Q: What does ML-r2SCAN give for monoclinic Gd(OH)$_2$Br (P2$_1$/m)?
A: The electronic permittivity by r2SCAN is 3.60.

Task: estimate the ML-r2SCAN result for the (101) surface of YScPtAu (P4mm).
Answer: surface energy 1.25 J/m2

Task: estimate the ML-r2SCAN+D4 result for Hf2Bi2SbTe2 (P42/mnm).
Answer: bulk modulus 65 GPa

Q: What does ML-r2SCAN with HSE06's shift give for Nb$_{22.2}$Si$_{3.9}$Al$_{2.1}$Ge$_{1.8}$O$_{70}$ glass (remark: a learned potential made the glass; this method failed a lab check)?
A: The estimated Tauc gap is 4.28 eV.